Compound; Symmetry; Theory; Remark; Result
Sn8Cr3NbTa4S16; Cm; ML-r2SCAN; -; shear modulus 28.0 GPa
(10-10) Ir2Co surface; P63/mmc; ML-LDA; -; surface energy 2.95 J/m2
TlNiHPd8; Pm-3m; ML-r2SCAN; -; formation energy -0.07 eV/atom
Zn0.375Cd0.625Se/In0.1875Ga0.8125Sb on GaSb(001); -; ML-HSE06+SOC; this method failed a lab check; electron barrier from the first layer into the second 0.39 eV
BiYTe3; P21/m; ML-r2SCAN+rVV10; without LO-TO splitting; highest zone-center phonon frequency 181 cm-1
monoclinic LaNbO4(22-1) covered by hexagonal TaB2(10-11); -; ML-r2SCAN+rVV10; this method failed a lab check; work of separation 1.31 J/m²
YPt3 on Cd2SeTe(110); -; ML-r2SCAN; -; interface energy 0.41 J/m²
Cu(OH)Br; P-1; ML-r2SCAN+rVV10; -; mean electron effective mass 6.3 m_e
C13H16Cl2N4O4S; P-1; ML-r2SCAN+rVV10; -; shear modulus 5.8 GPa
amorphous Zr0.6Si0.4O1.71N0.19 on monolayer WS2; -; ML-r2SCAN with hybrid band edges; "a learned potential made the glass; this method failed a lab check"; electron barrier 1.50 eV
strontium zinc oxysulfide (SrZnOS); Cmcm; ML-r2SCANh; -; predicted band gap 3.63 eV
Ti3GeSe2; Immm; ML-r2SCAN; -; phonon-limited resistivity at 300 K 39.0 μΩ cm